{"compound": "Bi2OSe2", "space_group": "P4/nmm", "system": "Pb replacing Bi", "method": "an ML model of the study of a defect (r²SCAN+rVV10, against HSE06's band edges)", "remark": "further charges may be stable", "defect formation energy at mid-gap under the most favorable growth conditions [eV]": 0.36}
{"compound": "silica", "space_group": "C222_1", "system": "interstitial Ba, in the growth limit that most favours this defect", "method": "ML-r²SCAN with HSE06 band edges", "remark": "further charges may be stable", "defect formation energy with E_F halfway between the VBM and CBM [eV]": 1.67}
{"compound": "Ta9VO25", "space_group": "I-4", "system": "Au replacing Ta, in the growth limit that most favours this defect", "method": "ML-r²SCAN with HSE06 band edges", "remark": "further charges may be stable", "defect formation energy with E_F halfway between the VBM and CBM [eV]": 3.17}
{"compound": "Mg2SiO4", "space_group": "Pnma", "system": "Al on Si's site", "method": "an ML model of the study of a defect (r²SCAN, against HSE06's band edges)", "remark": "further charges may be stable", "defect formation energy at mid-gap under the most favorable growth conditions [eV]": 0.36}